These calculated values have been blurred a little, so none is exact

When the (N_{C} + V_{Si}) complex in 4H-CSi is calculated with approximate HSE (remark: N_C–v_Si can rearrange into a lower defect; v_Si(-4) may not be converged; v_Si can rearrange into a lower defect), the binding energy (positive if they attract) (Fermi level at the conduction band's bottom) is 3.61 eV.
We ran approximate HSE on the (B_{Si} + Te_{Si}) complex in diamond cubic Si and found that its binding energy (positive if they attract) (between neutral defects) is 1.49 eV.
When the (Ca_{Ga} + Ga_{i}) complex in beta-Ga2O3 is calculated with approximate HSE, the binding energy (positive if they attract) (between neutral defects) is 4.18 eV.
We ran approximate HSE on the (F_{O} + Ti_{Hf}) complex in monoclinic HfO2 in P2_1/c and found that its binding energy (positive if they attract) (F_O(+1) + Ti_Hf(-1) → F_O–Ti_Hf(0)) is 0.55 eV.
When Al on Zr's site next to N on O's site in monoclinic ZrO2 in P21/c is calculated with approximate HSE (remark: the host may rearrange around N_O(+3)), the binding energy (positive if they attract) (Al_Zr(-1) + N_O(+3) → Al_Zr–N_O(+2)) is 2.66 eV.
When the (O_{S} + V_{W}) complex in 2H-S2W in P6_3/mmc is calculated with approximate HSE (remark: O_S–v_W(-3) may not be converged; v_W(-3) may not be converged), the binding energy (positive if they attract) (O_S(0) + v_W(-3) → O_S–v_W(-3)) is 0.74 eV.
We ran approximate HSE on Li on Zn's site next to N on O's site in InGaZnO4 in P2/m (an ordered alloy) (remark: the host may rearrange around Li_Zn–N_O(+6); Li_Zn–N_O(+6) may not be converged; N_O(+5) may not be converged) and found that its binding energy (positive if they attract) (Fermi level at the valence band's top) is 1.34 eV.
When the (Sn_{Ge} + Sn_{Ge}) complex in diamond-cubic Ge in Fd-3m is calculated with approximate HSE, the binding energy (positive if they attract) (Fermi level at the valence band's top) is 0.23 eV.
When La on Hf's site next to Mg on Hf's site in HfZrO4 in Pc (an ordered alloy) is calculated with approximate HSE, the binding energy (positive if they attract) (Fermi level at the conduction band's bottom) is -0.21 eV.
We ran approximate HSE on the (C_{Ga} + V_{Ga}) complex in hexagonal GaN and found that its binding energy (positive if they attract) (Fermi level at the valence band's top) is 1.3 eV.
We ran approximate HSE on Si on B's site next to Si on B's site in cubic BAs in F-43m and found that its binding energy (positive if they attract) (Si_B(+1) + Si_B(+1) + 2 e⁻ → Si_B–Si_B(0)) is 0.7 eV.
We ran approximate HSE on the (As_{C} + C_{i}) complex in diamond (C) and found that its binding energy (positive if they attract) (As_C(+1) + C_i(-1) → As_C–C_i(0)) is 4.18 eV.
We ran approximate HSE on Re on W's site next to a vacancy of Se in 2H-WSe2 in P63/mmc (remark: the donor level of Re_W is probably too deep) and found that its binding energy (positive if they attract) (between neutral defects) is 0.37 eV.
When the (In_{Ga} + In_{Ga}) complex in zincblende AsGa in F-43m is calculated with approximate HSE, the binding energy (positive if they attract) (Fermi level at mid-gap) is 0.19 eV.
We ran approximate HSE on the (Hf_{Si} + O_{i}) complex in beta-N4Si3 and found that its binding energy (positive if they attract) (between neutral defects) is 1.42 eV.
We ran approximate HSE on the (Si_{Al} + V_{Al}) complex in wurtzite AlN in P6_3mc (remark: v_Al can rearrange into a lower defect) and found that its binding energy (positive if they attract) (between neutral defects) is 4.57 eV.
We ran approximate HSE on the (In_{Zn} + V_{O}) complex in B4 OZn and found that its binding energy (positive if they attract) (In_Zn(+1) + v_O(+2) → In_Zn–v_O(+3)) is -1.19 eV.
When the (Be_{B} + V_{B}) complex in BN in F-43m is calculated with approximate HSE (remark: Be_B–v_B can rearrange into a lower defect), the binding energy (positive if they attract) (Be_B(-1) + v_B(+1) → Be_B–v_B(0)) is 0.42 eV.
When the (Ge_{Al} + H_{i}) complex in corundum (Al2O3) is calculated with approximate HSE, the binding energy (positive if they attract) (between neutral defects) is 2.01 eV.
We ran approximate HSE on the (B_{Mg} + Na_{Mg}) complex in rocksalt MgO and found that its binding energy (positive if they attract) (B_Mg(0) + Na_Mg(-1) → B_Mg–Na_Mg(-1)) is -0.28 eV.
When the (Al_{Ge} + F_{O}) complex in quartz-type GeO2 is calculated with approximate HSE (remark: Al_Ge–F_O(-2) is lower with its parts further apart), the binding energy (positive if they attract) (Al_Ge(-1) + F_O(-1) → Al_Ge–F_O(-2)) is -0.76 eV.
We ran approximate HSE on the (Si_{Al} + H_{i}) complex in cubic AlAs and found that its binding energy (positive if they attract) (between neutral defects) is 2.39 eV.
When Zr on Si's site next to interstitial K in α-quartz SiO2 in P3221 is calculated with approximate HSE (remark: the host may rearrange around Zr_Si–K_i(-1); Zr_Si–K_i(-1) may not be converged; the host may rearrange around K_i(-1)), the binding energy (positive if they attract) (Zr_Si(0) + K_i(-1) → Zr_Si–K_i(-1)) is 0.27 eV.
We ran approximate HSE on the (Hf_{La} + Si_{La}) complex in hexagonal La2O3 (remark: Hf_La–Si_La(-2) has rearranged away from the named sites; the host may rearrange around Hf_La–Si_La(-2)) and found that its binding energy (positive if they attract) (Fermi level at the conduction band's bottom) is 0.75 eV.
We ran approximate HSE on the (F_{O} + V_{Si}) complex in O4SiZr in I4_1/amd (remark: F_O–v_Si can rearrange into a lower defect; v_Si can rearrange into a lower defect) and found that its binding energy (positive if they attract) (F_O(+1) + v_Si(-4) → F_O–v_Si(-3)) is 3.32 eV.
When the (O_{P} + Zn_{Ga}) complex in zincblende GaP in F-43m is calculated with approximate HSE, the binding energy (positive if they attract) (O_P(-1) + Zn_Ga(-1) → O_P–Zn_Ga(-2)) is -0.05 eV.
We ran approximate HSE on Ga on Sn's site next to Ga on Sn's site in alpha-SnO in P4/nmm and found that its binding energy (positive if they attract) (Ga_Sn(-1) + Ga_Sn(-1) → Ga_Sn–Ga_Sn(-2)) is -0.39 eV.
We ran approximate HSE on the (Al_{Y} + H_{i}) complex in C-type O3Y2 and found that its binding energy (positive if they attract) (between neutral defects) is -0.01 eV.